Estimates, from a fitted model

Table. ML-estimated band gap [eV].
Cs2Cu10Pb3I12Br6: 2.33
Mg0.78Zn0.22O (P6_3mc, #186): 5.64
Rb3LiP2Se7 (C222_1, #20): 2.26
Sr2CoNP: 0.67
Sm2Bi6W3O21: 2.95
K3Ta2Cu3S7: 2.30
CsYS2: 3.89
SrSiAs2: 1.44